{"compound": "Hg₃In₂CdZn₄As₂Se₁₀", "space_group": "P1̄, no. 2", "method": "ML-r2SCAN+rVV10", "Young's modulus [GPa]": 44.8}
{"compound": "NaGeSe2", "space_group": "P2/c", "method": "ML-r2SCAN+rVV10", "Young's modulus [GPa]": 32.8}
{"compound": "Er₄O₄S₃", "space_group": "Amm2, no. 38", "method": "ML-DFT-r2SCAN", "Young's modulus [GPa]": 137}
{"compound": "ScInW2O8", "space_group": "P-3m1", "method": "ML-r2SCAN+U", "Young's modulus [GPa]": 46.6}
{"compound": "I₇C₅₄", "space_group": "P3̄1m, no. 162", "method": "ML-r2SCAN+rVV10", "Young's modulus [GPa]": 169}
{"compound": "CrCuCaTe₃", "space_group": "P2₁/m, no. 11", "method": "ML-r2SCAN+rVV10", "Young's modulus [GPa]": 57}
{"compound": "Ir3Ni4Sn", "space_group": "Cm", "method": "ML-DFT-r2SCAN", "Young's modulus [GPa]": 244}
{"compound": "Mg₃In₂", "space_group": "P3̄m1, no. 164", "method": "ML-r2SCAN+rVV10", "Young's modulus [GPa]": 45.1}